These calculated values have been blurred a little, so none is exact.

When RbTmO2(10-14) (R-3m) with a Si(111) (Fd-3m) overlayer (remark: 4f levels left out) is treated with approximate r2SCAN+rVV10 with HSE06 band edges, the band offset VBM(film) − VBM(substrate) is about 2.26 eV.
With the approximate DFT (r2SCAN) functional, the segregation energy at the most favorable site for the Pt(W) alloy at 750 K works out to -0.23 eV.
This section concerns wide sample 3 of the a-Ti0.50(Si,Ge)0.50/Si0.5Ge0.5 contact stack with S in place of Si in the film (site 7, coordination shell of 7 Ti, 2 Ge and 1 Si), whose ΔΦ_Bn in approximate r2SCAN (VASP, relaxed) is 0.0 eV.
Modelling TaNi3(010) (Pmmn) deposited on FeGa3(001) (P42/mnm) (remark: this method failed a lab check: work of separation) with approximate r2SCAN+rVV10, one finds that the ideal work of separation (W_sep) is 4.39 J/m².
Within approximate r2SCAN (VASP, relaxed), the segregation energy relative to the bulk for B_Si at the a-Ti0.50Si0.50/Si contact (plane 4, site 4, 4 Si neighbours, sample 14) comes to about -0.34 eV.
The approximate hybrid DFT (HSE06) data give the E_bind (energy released on pairing) for Fermi level at the host's own trapped hole's level for F on O's site next to a vacancy of Zr in monoclinic ZrO2 (P21/c) (remark: the host may rearrange around F_O–v_Zr(+1); F_O–v_Zr can rearrange into a lower defect; the host may rearrange around v_Zr(0); v_Zr can rearrange into a lower defect) as 0.66 eV.
For the magnesium–zirconium complex (Mg_{Al}–Zr_{Al}) in corundum (aluminium oxide), the approximate DFT (r2SCAN) lowest obtained energy ΔE_min at 3.85 Å defect spacing and charge 0, measured from the closest-pair configuration is 0.06 eV.
System: Ga on Sn's site next to a vacancy of O in rutile SnO2 (P42/mnm); functional: approximate DFT (r2SCAN); lowest obtained energy ΔE_min at 3.61 Å defect spacing and charge +1, measured from the closest-pair configuration: 0.8 eV.
Next is ZrRh3 on 6H-SiC(0001) (remark: this method failed its lab check), where approximate r2SCAN with HSE06 band edges puts the p-type Schottky barrier at about 1.93 eV.
Entry for substitutional Pb on Ge or Si sites at the Ge/Si(001) interface (1.69×10¹⁴ atoms/cm²): approximate DFT (r2SCAN) interfacial segregation energy (Ge bulk reference) = about -0.02 eV.
The approximate r2SCAN+rVV10 with HSE06 band edges prediction for the band offset VBM(bottom layer) − VBM(top layer) of MoSe2 on GeSe (remark: this method failed a lab check: barrier for holes) is 0.7 eV.
Going by approximate hybrid DFT (HSE06), the E_bind (energy released on pairing) for neutral pair from neutral constituents for the nitrogen–tantalum complex (N_{S}–Ta_{Mo}) in molybdenite (molybdenum(IV) sulfide) (#194) should be 0.6 eV.
The approximate r2SCAN+rVV10 with HSE06 band edges number for the band offset VBM(film) − VBM(substrate) of Rb2PtC2(10-10) (P-3m1) with a MoS2(0001) (P63/mmc) overlayer is -0.5 eV.
The predicted E_bind (energy released on pairing) for neutral pair from neutral constituents for Bi on Si's site next to S on Si's site in diamond cubic Si (Fd-3m), using approximate hybrid DFT (HSE06), is 1.19 eV.
